Values estimated by a neural network for known or invented materials (not simulated directly):

| formula | space group | functional | interband part of Im ε(ω) at a photon energy of 1.25 eV |
|---|---|---|---|
| Ag4Au3Ge2 | R-3, rhombohedral | ML-DFT-r2SCAN | 43 |
| AlRh2B2C | I4/mmm, tetragonal | ML-DFT-r2SCAN | 14 |
| Ti2V2Mo3 | R-3m, rhombohedral | ML-DFT-r2SCAN | 35 |
| La4Mg3Co2 | P2/m, monoclinic | ML-DFT-r2SCAN | 30 |
| VRh4Zn2Ga | P4/mmm, tetragonal | ML-DFT-r2SCAN | 29 |
| Y2Cu3Ga6 | P-62m, hexagonal | ML-DFT-r2SCAN | 26 |
| YNi9Al2 | I4_1/amd, tetragonal | ML-DFT-r2SCAN | 40 |
| MgPt2Y2 | P2_1/m, monoclinic | ML-DFT-r2SCAN | 26 |
| TaRuAs | Pmm2, orthorhombic | ML-DFT-r2SCAN | 20 |
| Rh6Au2N | Amm2, orthorhombic | ML-DFT-r2SCAN | 46 |
| Tb15Ni18Ag3Sn12Pt2 | I4/mmm, tetragonal | ML-DFT-r2SCAN | 23 |
| Sc6InSn2Se3 | C2/m, monoclinic | ML-r2SCAN+rVV10 | 20 |